Surrogate-model predictions

When Co(0001)/anti-CdI2-type Nb2C(01−11) is calculated with estimated r2SCAN+rVV10 (remark: this method has passed no lab check, and failed one on pairs that react), the work of separation is 4 J/m².
When orthorhombic PtGe(001)/cubic GaP(100) is calculated with estimated r2SCAN+rVV10 (remark: this method failed a lab check: work of separation), the work of separation is 1.5 J/m².
We ran estimated r2SCAN+rVV10 on fcc Pt(110)/hexagonal Co(0001) and found that its work of separation is 4.3 J/m².
When Pnma Ru2Si(010) on I41/a BaWO4(112) is calculated with estimated r2SCAN+rVV10 (remark: this method failed a lab check: work of separation), the work of separation is 0.9 J/m².
We ran estimated r2SCAN+rVV10 on cubic MgSe2(100)/rock-salt LiF(100) and found that its work of separation is 0.3 J/m².
We ran estimated r2SCAN+rVV10 on Fm-3m Ac(100) on Pnma NiSi(011) and found that its work of separation is 2.8 J/m².
We ran estimated r2SCAN+rVV10 on P63/mmc NbSe2(0001) on Pnma Co2Si(100) and found that its work of separation is 2.1 J/m².
We ran estimated r2SCAN+rVV10 on fcc Pb(111)/1T'-MoTe2(001) and found that its work of separation is 0.6 J/m².
We ran estimated r2SCAN+rVV10 on Y(0001)/rhombohedral MoB2-type MoB2(01−12) (remark: this method has passed no lab check, and failed one on pairs that react) and found that its work of separation is 3.6 J/m².
When α-Pa(110)/cubic Cs2PtCl6(111) is calculated with estimated r2SCAN+rVV10 (remark: this method failed a lab check: work of separation), the work of separation is 1.7 J/m².
When tetragonal AlGaAs2(112) [zincblende (110)]/cubic CdS(100) is calculated with estimated r2SCAN+rVV10, the work of separation is 0.8 J/m².
When cubic DyH2(111)/SnSe(100) [Pnma] is calculated with estimated r2SCAN+rVV10 (remark: this method failed a lab check: work of separation), the work of separation is 0.8 J/m².
We ran estimated r2SCAN+rVV10 on fluorite-type PtIn2(111)/cubic LaRu2(100) and found that its work of separation is 2.3 J/m².
We ran estimated r2SCAN+rVV10 on tetragonal Pd4Se(110)/cubic Si(110) (remark: this method failed a lab check: work of separation) and found that its work of separation is 3.9 J/m².
We ran estimated r2SCAN+rVV10 on L21 Co2FeAl(110)/orthorhombic Ni3B(010) and found that its work of separation is 4.4 J/m².
When cubic MnO(100)/cubic Ge(100) is calculated with estimated r2SCAN+rVV10, the work of separation is 1 J/m².
We ran estimated r2SCAN+rVV10 on bcc V(110)/tetragonal CoGa3(001) and found that its work of separation is 4 J/m².
We ran estimated r2SCAN+rVV10 on hexagonal HfB2(10-11)/rhombohedral AgScO2(01-12) (remark: this method failed a lab check: work of separation) and found that its work of separation is 2.1 J/m².
We ran estimated r2SCAN+rVV10 on P4/mmm CoPt(001) on Fd-3m LaPt2(111) and found that its work of separation is 3.6 J/m².
We ran estimated r2SCAN+rVV10 on Pm-3m PrB6(111) on P63/mmc Hf2S(0001) and found that its work of separation is 3.5 J/m².
When P63/mmc SrAgP(10-10) on P-3m1 La2O3(0001) is calculated with estimated r2SCAN+rVV10, the work of separation is 0.5 J/m².
We ran estimated r2SCAN+rVV10 on P-3m1 AgScSe2(10-10) on Pnma LaAsTe(001) and found that its work of separation is 0.7 J/m².
We ran estimated r2SCAN+rVV10 on cubic Nb3Sn(111)/hexagonal Sr(0001) and found that its work of separation is 1.9 J/m².
We ran estimated r2SCAN+rVV10 on rhombohedral LaCuO3(01-12)/orthorhombic Na2S5(011) (remark: this method failed a lab check: work of separation) and found that its work of separation is 0.6 J/m².